Output of a DFT surrogate for materials that may not exist (not first-principles results)

With ML-r²SCAN, we obtain for the (001) surface of LiGaSiS4 (I222) a surface energy of 0.30 J/m².
With ML-r²SCAN, we obtain for a (100)-oriented Nb2Sn3Ge6Mo4 surface (P-43m) a surface energy of 1.33 J/m².
Calculations on a (110)-oriented Zn3Co4N5 surface (I-4m2) with ML-r²SCAN yield a surface energy of 1.05 J/m².
Calculations on a (110)-oriented Sr7LaSc8Ir2Rh14 surface (P4mm) with ML-r²SCAN yield a surface energy of 1.18 J/m².
Calculations on a (10-11)-oriented Ta2Ni3Ru3 surface (P-6m2) with ML-r²SCAN yield a surface energy of 2.83 J/m².
Calculations on the (10-10) surface of ZnGeSeO6 (P321) with ML-r²SCAN yield a surface energy of 1.02 J/m².
With ML-r²SCAN, we obtain for a (110)-oriented CsCuAuSe3 surface (P222_1) a surface energy of 0.19 J/m².
With ML-r²SCAN, we obtain for a (10-11)-oriented Yb3SiN2 surface (P6_3/mmc) a surface energy of 1.24 J/m².
Calculations on the (201) surface of La4PaON4 (C2/m) with ML-GGA-PBEsol yield a surface energy of 1.11 J/m².
Calculations on a (10-11)-oriented InBi2 surface (P6/mmm) with ML-r2SCAN+rVV10 yield a surface energy of 0.43 J/m².
Calculations on the (111) surface of K2PdBi2 (Cmcm) with ML-r²SCAN yield a surface energy of 0.25 J/m².
With ML-r²SCAN, we obtain for the (21-31) face of Sb12O17(CO3) (R3) a surface energy of 0.30 J/m².